| formula | space group | system | method | remark | result |
|---|---|---|---|---|---|
| SiO2/HfO2 (amorphous, dipole layer: Ce oxide, cation dose: 10.9×10¹⁴/cm²) | - | - | ML-r2SCAN | a learned potential made the glass; this method failed a lab check; the HfO2 is largely crystalline | threshold shift -0.486 V |
| Nb(110) on MgWO4(010) (wolframite structure) | - | - | ML-r2SCAN+rVV10 with HSE06 band edges | - | electron barrier 0.51 eV |
| Ga3NiH6Rh2N3 | Pnma | - | ML-r2SCAN | - | plasma frequency 1.81 eV |
| LaNdHo2Al4O12 | P-1 | (01-1) surface | ML-r2SCAN | - | surface energy 1.59 J/m² |
| Gd2Hf10B3N9 | P1 | - | ML-PBEsol | - | bulk modulus 230 GPa |
| Ba2Zr2Cu4SnO11 | P-1 | - | ML-HSE06 | - | estimated band gap 2.32 eV |
| BiCuMnS4 | R3m | - | ML-HSE06 | - | estimated band gap 0.00 eV |
| Hf(0001) [P6_3/mmc]/BeSiN2(100) [Pna2_1] interface, fit 3 | - | - | ML-r2SCAN+rVV10 with HSE06 band edges | this method failed a lab check | electron barrier 2.98 eV |
| Ba2SeI2 | P-3m1 | - | ML-r2SCAN+rVV10 | - | shear modulus 8.1 GPa |
| 2L-NbIrTe4 | - | - | ML-r2SCAN+rVV10 | this method failed a lab check | work of separation 0.364 J/m² |
| barium selenide (BaSe) | Fm-3m | point defect V_Se | ML-DD-RSH-CAM | further charges may be stable | transition level above valence band (+1/0) 3.16 eV |
| a-ZrO2-HfO2-La2O3 (molar ratio 65.9:24.2:9.9) | - | - | ML-r2SCAN+rVV10 | a learned potential made the glass | formation energy -3.72 eV/atom |
| AgTaS | P31c | point defect V_Ag^0, Ag-rich limit | ML-r2SCAN+rVV10 | - | formation energy 0.27 eV |
| Ta2AlC(0001) [P6_3/mmc]/Sc2O2S(0001) [P6_3/mmc] interface | - | - | ML-r2SCAN+rVV10 with HSE06 band edges | this method failed a lab check | electron barrier 0.66 eV |
| Li2In2GeS6 | Cc | - | ML-r2SCAN | - | hole mass 1.55 m_e |
| Ra21Sr3In8As24 | R3 | - | ML-r2SCAN+rVV10 | - | electron effective mass 0.237 electron masses |